Wherever a method is named below, the value is a machine-learned estimate of what it would give, not a calculation or measurement. Some random noise has been added.

In the ML-HSE description of a defect pair of a vanadium interstitial and an iron interstitial in zincblende SiGe (ordered alloy), the binding energy (positive if they attract) (between neutral defects) is about 1.39 eV.
We consider the vacancy-centred Ga2S2V cluster in Ge (germanium) (remark: all defects neutral), for which the ML-HSE total vacancy-dopant binding energy is 5.8 eV.
If ML-HSE is used for a monovacancy with three Sb and one S substituted in its first shell in diamond-cubic Ge (Fd-3m) (remark: all defects neutral), the resulting total vacancy-dopant binding energy is 6.9 eV.
For a system consisting of an interstitial B atom bound to a vacant site bordered by three B in substitutional positions in Si (remark: all defects neutral), the ML-HSE interstitial trapping energy is 5.2 eV.
The ML-HSE result for the capture energy (drop in energy on adding one neutral interstitial to the neutral cluster) of the vacancy-centred N3V cluster in diamond cubic Si after capturing a single Ru interstitial is 1.9 eV.
Applied to the (O_i–Mn_i) defect complex in diamond-cubic germanium, ML-HSE gives the binding energy (positive if they attract) (between neutral defects) as 0.5 eV.
For reference, the ML-HSE pairing energy for neutral defects (positive means attraction) for the La-C pair (La$_{\mathrm{Si}}$–C$_{\mathrm{Ge}}$) in zinc-blende Si$_{0.5}$Ge$_{0.5}$ (modeled as an ordered alloy) is 2.14 eV.
The entry for the vacancy-dopant cluster Sn2V in diamond-cubic germanium (Fd-3m, cubic) with interstitial S attached records the ML-HSE interstitial binding energy (relative to the existing neutral cluster and a distant neutral interstitial, positive if bound) as 2.61 eV.
